Rough figures, taken from calculations and perturbed at random

Compound, Symmetry, Case, Functional, (2+/+) thermodynamic transition level above the valence band edge [eV]
HfO2, No. 29, V_O-Si_Hf complex, approximate HSE06 hybrid DFT, 4.4